ML estimates for possibly hypothetical materials (not first-principles results)

Within ML-r2SCAN+rVV10, europium(III) oxybromide (No. 129) is found to have a reflectance (650 nm) of 10.2 %. Within ML-r2SCAN meta-GGA, Y₂In₃Si₂ (No. 12) is found to have a reflectance (650 nm) of 61.0 %. Within ML-r2SCAN+rVV10, Ag2Bi12Pd4RuO2 (R3m) is found to have a reflectance (650 nm) of 60.8 %. LaNi4Sn6 (Fmm2) was studied in ML-r2SCAN meta-GGA, where its reflectance (650 nm) equals 56.7 %.